Machine-learning estimates, not calculations

compound & theory & remark & work of separation [J/m²] \\
\hline
Im-3m Fe (110) on P6_3/mmc Ti3AlC2 (0001) & ML-r²SCAN+rVV10 & - & 4.75 \\
Fm-3m ZrN (100) on Pm-3n Nb3Pt (100) & ML-r²SCAN+rVV10 & - & 3.11 \\
P4/mmm CoPt (001) on I-4 Ni3P (110) & ML-r²SCAN+rVV10 & - & 3.53 \\
Ir(111) on Ti5Si3(10−10) (Mn5Si3 structure) & ML-r²SCAN+rVV10 & this method has passed no lab check, and failed one on pairs that react & 5.53 \\
Fm-3m YH2 (111) on P4_2/mnm ZnF2 (101) & ML-r²SCAN+rVV10 & this method failed a lab check: work of separation & 1.37 \\
Fd-3m ZrMo2 (110) on P4/mmm FePd (101) & ML-r²SCAN+rVV10 & - & 4.04 \\
Pnma PbCl2(100) on Fm-3m PbSe(110) & ML-r²SCAN+rVV10 & - & 0.28 \\
P-6m2 MoP (0001) on Fddd TiGe2 (010) & ML-r²SCAN+rVV10 & - & 4.1 \\
Pmmn CuTe (001) on P6_3/mmc MnTe (10-10) & ML-r²SCAN+rVV10 & this method failed a lab check: work of separation & 0.38 \\
Cmcm ScSi (010) on Pnma TiB (101) & ML-r²SCAN+rVV10 & - & 2.93 \\
P6_3/mmc RhTe (10-10) on Pm-3m RbGeI3 (100) & ML-r²SCAN+rVV10 & this method failed a lab check: work of separation & 0.28 \\
P-6m2 LiPd(10-11) on Fm-3m Al(111) & ML-r²SCAN+rVV10 & - & 2.87 \\
P6_3/mmc Ti2InN (10-10) on Pm-3m LaSn3 (100) & ML-r²SCAN+rVV10 & - & 1.46 \\
R-3m KPrO2 (10-14) on Pmc2_1 ScAlN2 (010) [wurtzite (10-10)] & ML-r²SCAN+rVV10 & - & 1.05 \\
P6_3/mmc V2GaC (0001) on P6_3/m Si3N4 (0001) & ML-r²SCAN+rVV10 & this method failed a lab check: work of separation & 4.35 \\
Pa-3 PdAs2 (100) on Fd-3m YRh2 (100) & ML-r²SCAN+rVV10 & - & 2.7 \\
Pm-3m VTc (111) on Pbca HfO2 (010) & ML-r²SCAN+rVV10 & this method failed a lab check: work of separation & 2.59 \\
P6_3/mmc ScAl3C3 (0001) on P-3m1 Sm2O2S (0001) & ML-r²SCAN+rVV10 & - & 1.54 \\
Pm-3m CoGa (110) on Aem2 Bi2TeO5 (100) & ML-r²SCAN+rVV10 & this method failed a lab check: work of separation & 0.67 \\
I4/mmm In (101) on C2/m TaSb2 (20-1) & ML-r²SCAN+rVV10 & - & 1.21 \\
Pm-3m BaNbO3(100) on P-43m Cu3VSe4(100) & ML-r²SCAN+rVV10 & this method failed a lab check: work of separation & 1.53 \\
Cmcm TiSi2 (001) on Pnma CaH2 (100) & ML-r²SCAN+rVV10 & this method failed a lab check: work of separation & 1.51 \\
Pm-3m ThRh3 (111) on Pnma SrZnO2 (001) & ML-r²SCAN+rVV10 & this method failed a lab check: work of separation & 1.88 \\
Pm-3m KMnF3 (100) on Cmcm SnSe (010) & ML-r²SCAN+rVV10 & - & 0.67 \\